Cu0.68Ag0.24Sb0.06InTe2 exhibits an ML-estimated lattice component of the thermal conductivity of 1.13 W/mK.
The material of interest, CdHg4C6Se6Cl4N6, has an ML-estimated atomic volume of 22.8 Å³.
The ML-estimated melting temperature of MgGeAs2 (room temperature) is 1000 K.
Yes — the room-temperature ML-estimated highest phonon frequency ω_max of Be0.09Zn0.91Se is 501 cm-1.
The room-temperature ML-estimated lattice constant c for Ba(LaTe2)2 (space group I-42d) is approximately 12.9 Å.
In YMgTe (P-62m), ML-estimated c lattice parameter is 1.33 nm.
In what follows, the ML-estimated energy gap of InFe3GeS7 is taken as 1.2 eV.
Typical ML-estimated energy gap of Ca2YTi3InO11: 3.49 electron volts
One useful number: LaPd2.91Cl0.09S4 [Pm-3n] has an ML-estimated atomic volume Ω of 18.44 Å³.
In CS the ML-estimated high-frequency dielectric constant is 3.1 at room temperature.
The ML-estimated formation enthalpy of YAg3Se3 is -0.85 eV/atom.
At ambient conditions the ML-estimated energy gap of C3H9GaPF3 is 6.0 eV.
In addition, the ML-estimated average atomic volume of CaSn4(CoO4)3 is 11.04 Å³.
-- ML-estimated band gap of Ge0.48Si0.52Se is 1.41 eV
Recall that the ML-estimated lattice constant a of Re6In5Br7 [Pa-3] is 0.944 nm.
Specification: ML-estimated polycrystalline shear modulus of Gd0.96La0.04 (P6_3/mmc), 22.6 GPa